Surrogate-model predictions

ML-r2SCAN+rVV10 gives body-centered cubic Li(110)/cubic TiIr3(100) a work of separation of 3.51 J/m². ML-r2SCAN+rVV10 gives Pnma Ru2Si(010) on F-43m InP(110) (remark: this method failed a lab check: work of separation) a work of separation of 2.48 J/m². ML-r2SCAN+rVV10 gives B2 NdCd(110)/tetragonal Sr2TiO4(001) (remark: this method failed a lab check: work of separation) a work of separation of 1.13 J/m². ML-r2SCAN+rVV10 gives hexagonal Ti2AlC(0001)/pyrite CuS2(100) a work of separation of 5.26 J/m². ML-r2SCAN+rVV10 gives Pnma GeS(001) on Fm-3m Cs2PbCl6(100) a work of separation of 0.19 J/m². ML-r2SCAN+rVV10 gives P63/mmc Ti2AlC(0001) on R-3m Ca2Pt3O8(0001) (remark: this method failed a lab check: work of separation) a work of separation of 6.96 J/m². ML-r2SCAN+rVV10 gives orthorhombic TaVO5(101)/tetragonal SnO2(101) a work of separation of 1.39 J/m². ML-r2SCAN+rVV10 predicts that hexagonal NbB2(10-11)/tetragonal Zr3Te(110) has a work of separation of 4.01 J/m². ML-r2SCAN+rVV10 gives Fm-3m PaN(100) on I-42d AgAlTe2(110) (remark: this method failed a lab check: work of separation) a work of separation of 1.28 J/m². ML-r2SCAN+rVV10 predicts that hexagonal PdTe(10-10)/cubic MgTe2(110) (remark: this method failed a lab check: work of separation) has a work of separation of 0.65 J/m². ML-r2SCAN+rVV10 predicts that La(001) deposited on TaSi2(0001) (C40 structure) (remark: this method has passed no lab check, and failed one on pairs that react) has a work of separation of 2.82 J/m². ML-r2SCAN+rVV10 predicts that cubic CdS(111)A/hexagonal LaSeF(0001) has a work of separation of 0.96 J/m².